Surrogate-model predictions

[surrogate HSE06] MgO (Fm-3m, No. 225), P(Mg)-Ni(i) complex: pair binding energy for neutral pair from neutral constituents (positive if bound) = 1.69 eV
[ML-HSE06] cubic BN, In(B)-P(N) complex (remark: shallow levels aren't counted): trap level E_t − E_v (+/2+) = 1.01 eV
[ML-predicted HSE06] wurtzite AlN (P6_3mc, No. 186), Fe(Al)-Li(i) complex: pair binding energy for neutral pair from neutral constituents (positive if bound) = 3.28 eV
[ML-predicted HSE06] LaAlO3 (R-3c), Mn migration by the interstitial mechanism, rhombohedral, charge +2: migration barrier = 1.55 eV
[surrogate r²SCAN] GaAs (F-43m, No. 216), C diffusing interstitially, zinc-blende, charge state -1: migration barrier = 0.9 eV
[ML-predicted HSE06] 2H-WSe2 (P6_3/mmc, No. 194), Li(W)-Mo(W) complex: pair binding energy for neutral pair from neutral constituents (positive if bound) = 0.12 eV
[ML-estimated HSE06] hexagonal GaN, P(Ga)-Si(Ga) complex: pair binding energy for neutral pair from neutral constituents (positive if bound) = 0.33 eV
[estimated HSE06] 2H-MoS2, Mg(Mo)-Zr(Mo) complex: pair binding energy for neutral pair from neutral constituents (positive if bound) = 0.92 eV
[ML-predicted r²SCAN] SnO2 (P42/mnm), Hf migration by the interstitial mechanism, rutile, charge +3: migration barrier = 1.37 eV
[surrogate HSE06] HfSiO4 (I4_1/amd, No. 141), In(Si)-Na(Hf) complex: pair binding energy for Fermi energy at the valence band edge (positive if bound) = 0.63 eV
[ML-estimated HSE06] quartz (SiO2) (P3_221, No. 154), C(O)-Sc(Si) complex: pair binding energy for C(O) (q = +1) + Sc(Si) (q = -1) ⇌ (C(O)-Sc(Si)) (q = 0) (positive if bound) = 2.26 eV
[ML-HSE06] InGaZnO4 (P2/m), Al on Zn's site next to Ge on Ga's site, an ordered alloy: pair binding energy for Fermi energy at mid-gap (positive if bound) = -0.36 eV
[estimated r²SCAN] HfZrO4 (Pc), B migration by the interstitial mechanism, ordered ferroelectric, charge +1: migration barrier = 1.31 eV
[surrogate HSE06] sapphire (Al2O3), S(O)-Si(Al) complex: pair binding energy for Fermi energy at the conduction band edge (positive if bound) = 1.15 eV
[ML-r²SCAN] Sc2O3 (Ia-3), As migration by the vacancy mechanism, bixbyite, on Sc's site, paired with a vacancy of Sc, charge -1: migration barrier = 2.94 eV
[ML-predicted HSE06] AlAs (F-43m, No. 216), Ge diffusing interstitially, zinc-blende, charge state +2: migration barrier = 1.44 eV
[estimated HSE06] monoclinic Ga2O3, La(Ga)-Zr(Ga) complex (remark: shallow levels aren't counted): trap level E_t − E_v (+/2+) = 0.32 eV
[surrogate HSE06] 4H-SiC (P63mc), Cl on C's site next to F on Si's site: pair binding energy for Cl(C) (q = +1) + F(Si) (q = -1) ⇌ (Cl(C)-F(Si)) (q = 0) (positive if bound) = 5.61 eV
[surrogate r²SCAN] YOF (R-3m, No. 166), S diffusing interstitially, rhombohedral, charge state -2: migration barrier = 1.6 eV
[ML-predicted HSE06] hexagonal La2O3, C(O)-Se(O) complex: pair binding energy for C(O) (q = -2) + Se(O) (q = 0) ⇌ (C(O)-Se(O)) (q = -2) (positive if bound) = 0.32 eV
[ML-estimated HSE06] monoclinic HfO2, Al(Hf)-Cu(Hf) complex (remark: shallow levels aren't counted): trap depth E_c − E_t (2−/−) = 4.28 eV
[ML-HSE06] ZB InP, Ga(P)-N(i) complex: pair binding energy for neutral pair from neutral constituents (positive if bound) = 1.01 eV
[surrogate HSE06] quartz-type GeO2, Ti(Ge)-F(i) complex: pair binding energy for Fermi energy at the conduction band edge (positive if bound) = 0.44 eV
[ML-HSE06] monoclinic ZrO2, Vac(O)-F(i) complex: pair binding energy for Fermi level at the host's own trapped hole's level (positive if bound) = 0.53 eV
[ML-estimated r²SCAN] GaP (F-43m, No. 216), vacancy-assisted diffusion of substitutional N on P sites, zinc-blende, charge state -1: migration barrier = 2.53 eV
[ML-estimated HSE06] zinc-blende SiGe (F-43m, No. 216), Ga(Ge)-C(i) complex, alloy in an ordered configuration (remark: shallow levels aren't counted): trap level E_t − E_v (0/+) = 0.08 eV
[ML-HSE06] c-In2O3, S(O)-In(i) complex: pair binding energy for neutral pair from neutral constituents (positive if bound) = 0.37 eV
[ML-HSE06] diamond cubic Si (Fd-3m, No. 227), Fe(i)-Fe(i) complex: pair binding energy for Fe(i) (q = 0) + Fe(i) (q = 0) ⇌ (Fe(i)-Fe(i)) (q = 0) (positive if bound) = 0.35 eV
[ML-predicted HSE06] GaSb-I, Te(Sb)-K(i) complex: pair binding energy for Te(Sb) (q = +1) + K(i) (q = +1) ⇌ (Te(Sb)-K(i)) (q = +2) (positive if bound) = -0.22 eV
[ML-r²SCAN] Si2N2O (Cmc2_1, No. 36), Sc diffusing interstitially, orthorhombic, charge state +3: migration barrier = 1.14 eV
[surrogate HSE06] fluorite CaF2, Zr(Ca)-Li(i) complex (remark: shallow levels aren't counted): trap level E_t − E_v (0/+) = 8.64 eV
[ML-predicted r²SCAN] TaC (Fm-3m, No. 225), vacancy-assisted diffusion of substitutional Bi on Ta sites, rock-salt: migration barrier = 4.97 eV